Calculated results with some random noise added

At the approximate HSE06 hybrid DFT level, a vacancy of Si next to interstitial Li in diamond cubic Si (Fd-3m) (remark: the atom fills the vacancy; the host may rearrange around v_Si(-2)) shows a pairing energy for V_Si²⁻ + Liᵢ¹⁺ + e⁻ → (V_Si-Liᵢ)²⁻ (positive if bound) of 1.55 eV. At the approximate HSE06 hybrid DFT level, Ta_Hf–C_O in HfO₂ (hafnium oxide) (Pca2₁, No. 29) shows a (3+/1-) CTL above the VBM of 2.8 eV. At the approximate HSE06 hybrid DFT level, V_B–Si_B in hexagonal boron nitride (remark: Si_B–v_B(+1) has rearranged away from the named sites; v_B can rearrange into a lower defect) shows a pairing energy for Fermi level at the valence band maximum (positive if bound) of 2.37 eV. At the approximate r2SCAN meta-GGA level, interstitial Si (Siᵢ) diffusion in Al₂O₃ (alumina) (C2/m, No. 12) (θ-phase, q = +4) (remark: In r2SCAN a form with the displaced host atom further from the guest, or the host further rearranged, lies up to 0.2 eV below the lowest compact form) shows a migration energy (E_m) parallel to [0 1 0] of 0.94 eV. At the approximate HSE06 hybrid DFT level, Ge_Si–As_Si in α-quartz silica shows a pairing energy for As_Si¹⁻ + Ge_Si⁰ → (As_Si-Ge_Si)¹⁻ (positive if bound) of 0.29 eV. According to approximate HSE06 hybrid DFT, Ta_Hf–Si_Hf in ordered Hf₀.₅Zr₀.₅O₂ (Pc, No. 7) (ordered alloy) (remark: some electrons of Si_Hf–Ta_Hf(-4) may be the host's own; Si_Hf–Ta_Hf(-4) may not be converged; some electrons of Si_Hf(-2) may be the host's own) has a pairing energy for Si_Hf²⁻ + Ta_Hf²⁻ → (Si_Hf-Ta_Hf)⁴⁻ (positive if bound) of -0.38 eV. According to approximate HSE06 hybrid DFT, Fᵢ–Sn_Ge in diamond-cubic germanium (Fd-3m, No. 227) has a (1+/1-) CTL above the VBM of -0.35 eV. According to approximate HSE06 hybrid DFT, N_O–Ga_Zn in InGaZnO₄ (IGZO) (P2/m, No. 10) (ordered alloy) has a pairing energy for Ga_Zn¹⁺ + N_O¹⁻ → (Ga_Zn-N_O)⁰ (positive if bound) of 1.14 eV. According to approximate HSE06 hybrid DFT, As migration by the interstitial mechanism in GeO2 (P3121) (α-quartz, charge -1) has a migration energy along at least the [0 0 1] direction of 1.17 eV. According to approximate HSE06 hybrid DFT, V_N–O_N in wurtzite aluminum nitride (P6₃mc, No. 186) (remark: O_N–v_N(+4) may not be converged) has a (4+/2+) CTL above the VBM of 0.05 eV. At the approximate HSE06 hybrid DFT level, Mg_Si–C_N in β-silicon nitride (remark: C_N–Mg_Si(+3) can rearrange into a lower defect; C_N–Mg_Si can rearrange into a lower defect) shows a (3+/2+) CTL above the VBM of -0.11 eV. According to approximate HSE06 hybrid DFT, F_N–Ca_Ga in wurtzite gallium nitride (P6₃mc, No. 186) has a (1+/1-) CTL above the VBM of 3.69 eV. According to approximate HSE06 hybrid DFT, P_Si–Cl_C in 4H-silicon carbide (P6₃mc, No. 186) has a pairing energy for Cl_C¹⁻ + P_Si¹⁺ + e⁻ → (Cl_C-P_Si)¹⁻ (positive if bound) of 1.66 eV. According to approximate HSE06 hybrid DFT, Hᵢ–Hᵢ in 2H-tungsten diselenide has a pairing energy for Hᵢ¹⁺ + Hᵢ¹⁺ → (Hᵢ-Hᵢ)²⁺ (positive if bound) of -0.45 eV. At the approximate HSE06 hybrid DFT level, N on O's site next to N on O's site in monoclinic ZrO2 (P21/c) shows a pairing energy for N_O¹⁻ + N_O¹⁻ → (N_O-N_O)²⁻ (positive if bound) of -0.1 eV. At the approximate r2SCAN meta-GGA level, interstitial Na (Naᵢ) diffusion in WS₂ (tungsten disulfide) (P6₃/mmc, No. 194) (bulk 2H, q = +1) (remark: r2SCAN's barrier changed by -0.16 eV from the smaller supercell to the larger, so it may not be converged in the cell's size) shows a ΔE_m for migration in the (0 0 1) plane of 1.33 eV.